{"formula": "Fe(110) in contact with Si2N2O(010)", "xc": "ML-r2SCAN+rVV10 with HSE06 band edges", "electron barrier [eV]": 3.90}
{"formula": "Na2BiNbO6", "sg": "R3", "case": "(13-41) surface", "xc": "ML-r2SCAN", "ionization energy [eV]": 6.01}
{"formula": "CsCrI2O7(0 0 1) surface", "sg": "P2_1/c", "xc": "ML-r2SCAN+U", "surface energy [J/m2]": 0.39}
{"formula": "ZrRuP2", "sg": "P6_3/mmc", "case": "point defect Va_{Zr}^0, Zr-rich", "xc": "ML-r2SCAN", "formation energy [eV]": 3.50}
{"formula": "Pt(001) in contact with BaWO4(101)", "xc": "ML-r2SCAN+rVV10 with HSE06 band edges", "electron barrier [eV]": 3.26}
{"formula": "SmRuAsO", "sg": "P4/nmm", "xc": "ML-r2SCAN", "remark": "without LO-TO splitting", "highest zone-center phonon frequency [cm-1]": 488}
{"formula": "KTa0.5Nb0.5O3/BaTiO3 heterostructure grown on NdScO3(001)", "xc": "an ML model of a dielectric-dependent hybrid+SOC", "remark": "this method failed a lab check", "hole barrier from the first layer into the second [eV]": -0.21}
{"formula": "Hf51V2Se12S12", "sg": "Cmmm", "xc": "ML-r2SCAN", "formation energy [eV/atom]": -0.94}